Estimates for ideal, clean interfaces

- cubic ZrRh₃(111)/D022 NbGa₃(101) junction: surrogate r2SCAN+rVV10 work of separation 4.05 J/m²
- CsCl-type PrHg(111)/bcc V(110) junction: surrogate r2SCAN+rVV10 work of separation 2.63 J/m²
- cubic RuAl(110)/cubic LaMg₂(111) junction: surrogate r2SCAN+rVV10 work of separation 3.02 J/m²
- cubic PtSn₂(111)/L10 MnPt(110) junction: surrogate r2SCAN+rVV10 work of separation 2.09 J/m²
- Fm-3m Co(111) on Fm-3m Li2O(111): surrogate r2SCAN+rVV10 (remark: this method failed a lab check: work of separation) work of separation 0.67 J/m²
- bcc Li(110)/cubic Ir₃Ge₇(110) junction: surrogate r2SCAN+rVV10 work of separation 2.23 J/m²
- fcc Pt(100)/rhombohedral Sb(0001) junction: surrogate r2SCAN+rVV10 work of separation 2.56 J/m²
- Mg(0001)/MnP-type PtSi(011): surrogate r2SCAN+rVV10 (remark: this method has passed no lab check, and failed one on pairs that react) work of separation 1.97 J/m²
- tetragonal Zr₂Ni(110)/rhombohedral Sr₂NI(10-14) junction: surrogate r2SCAN+rVV10 (remark: this method failed a lab check: work of separation) work of separation 1.47 J/m²
- L12 VIr₃(110)/cubic TiW(110) [bcc (110)] junction: surrogate r2SCAN+rVV10 work of separation 5.77 J/m²
- fcc Cu(111)/cubic HfRu(111) junction: surrogate r2SCAN+rVV10 work of separation 3.67 J/m²
- Pnnm CrB4(101) on Fm-3m Co2MnGe(110): surrogate r2SCAN+rVV10 work of separation 3.85 J/m²
- fcc Co(100)/cubic HfPdSn(100) junction: surrogate r2SCAN+rVV10 (remark: this method failed a lab check: work of separation) work of separation 3.41 J/m²
- I4/mmm ZrAl3(101) on P4/mmm TiAlN2(001) [rock salt (100)]: surrogate r2SCAN+rVV10 work of separation 2.15 J/m²
- orthorhombic Ta₅B₆(010)/orthorhombic AlGaN₂(010) [wurtzite (10-10)] junction: surrogate r2SCAN+rVV10 (remark: this method failed a lab check: work of separation) work of separation 2.95 J/m²
- hexagonal VP(10-10)/hexagonal LaGa₂(0001) junction: surrogate r2SCAN+rVV10 work of separation 2.26 J/m²
- rhombohedral As(0001)/tetragonal ZnF₂(101) junction: surrogate r2SCAN+rVV10 (remark: this method failed a lab check: work of separation) work of separation 0.39 J/m²
- cubic ZrMo₂(100)/trigonal SrMg₂As₂(0001) junction: surrogate r2SCAN+rVV10 (remark: this method failed a lab check: work of separation) work of separation 2.09 J/m²
- P42/n Zr3Si(110) on Pm-3m MgAu(110): surrogate r2SCAN+rVV10 work of separation 2.8 J/m²
- tetragonal Y₂BiO₂(001)/cubic V₃Si(100) junction: surrogate r2SCAN+rVV10 work of separation 2.64 J/m²
- Cmce CoGe2(111) on Fd-3m Si(100): surrogate r2SCAN+rVV10 (remark: this method failed a lab check: work of separation) work of separation 2.13 J/m²
- P63/mcm Hf5Si3(10-11) on Pm-3m SrTl(110): surrogate r2SCAN+rVV10 work of separation 1.82 J/m²
- tetragonal Zr₅Te₄(100)/cubic ScPd₃(110) junction: surrogate r2SCAN+rVV10 work of separation 1.99 J/m²
- tetragonal TiAl(001)/CsCl-type NdCd(111) junction: surrogate r2SCAN+rVV10 work of separation 2.82 J/m²
- hexagonal Ti(10-11)/antiperovskite Ti₃AlN(111) junction: surrogate r2SCAN+rVV10 work of separation 4.93 J/m²
- tetragonal CuGaS₂(110)/tetragonal LaCuOSe(101) junction: surrogate r2SCAN+rVV10 work of separation 0.61 J/m²
- cubic La(100)/hexagonal ZrNi₃(10-10) junction: surrogate r2SCAN+rVV10 work of separation 3.3 J/m²
- P6/mmm YB2(11-20) on Fm-3m Au(111): surrogate r2SCAN+rVV10 work of separation 2.94 J/m²
- D03 LaMg₃(100)/pyrochlore La₂Sn₂O₇(100) junction: surrogate r2SCAN+rVV10 (remark: this method failed a lab check: work of separation) work of separation 3.8 J/m²
- rhombohedral Ga₂O₃(10-11)/rhombohedral CdCN₂(01-12) junction: surrogate r2SCAN+rVV10 work of separation 1.06 J/m²
- orthorhombic Mo₂C(010)/hexagonal WC(11-20) junction: surrogate r2SCAN+rVV10 work of separation 5.66 J/m²
- perovskite NdScO₃(100)/zinc-blende BeTe(110) junction: surrogate r2SCAN+rVV10 work of separation 1.71 J/m²